Surrogate-model predictions for real and hypothetical materials (not first-principles results).

ML-r2SCAN meta-GGA gives Ti3NbZn2 (#123) a bare plasma frequency ω_pl of 3.24 eV.

ML-r2SCAN meta-GGA gives Pd5Ag3Au4 (#25) a bare plasma frequency ω_pl of 5.45 eV.

ML-r2SCAN meta-GGA predicts that Sc10Ti5Si12Ge4 (#64) has a ħω_p (r²SCAN) of 1.99 eV.

ML-r2SCAN meta-GGA predicts that Ca3Cu2Ga (#65) has a bare plasma frequency ω_pl of 4.95 eV.

ML-r2SCAN meta-GGA gives Na2Ca4La9Sc3Al6 (R-3m) a bare plasma frequency ω_pl of 1.50 eV.

ML-r2SCAN meta-GGA gives Ag2Cu3Al2 (#12) a bare plasma frequency ω_pl of 7.13 eV.

ML-r2SCAN meta-GGA gives Ba2Rh7 (R-3m) a bare plasma frequency ω_pl of 3.19 eV.

ML-r2SCAN meta-GGA predicts that Ta4W (I4/m) has a bare plasma frequency ω_pl of 6.65 eV.

ML-r2SCAN meta-GGA predicts that Y2NiRhB2N2 (#115) has a bare plasma frequency ω_pl of 4.25 eV.

ML-r2SCAN meta-GGA gives PdBe4Zn (#216) a ħω_p (r²SCAN) of 4.18 eV.

ML-r2SCAN meta-GGA gives Hf2Cr3Si (P63/mmc) a bare plasma frequency ω_pl of 2.48 eV.

ML-r2SCAN meta-GGA gives Pu4Mg7Ga2Pd4 (R3m) a bare plasma frequency ω_pl of 1.79 eV.

ML-r2SCAN meta-GGA predicts that Mn3PdBi2 (#26) has a bare plasma frequency ω_pl of 2.33 eV.

ML-r2SCAN meta-GGA predicts that Ca2Ir2B (#71) has a bare plasma frequency ω_pl of 4.29 eV.

ML-r2SCAN meta-GGA gives La3Zn7Pd2 (#166) a bare plasma frequency ω_pl of 3.62 eV.

ML-r2SCAN meta-GGA gives La5Sc6Ge2As10 (P4/mmm) a bare plasma frequency ω_pl of 2.95 eV.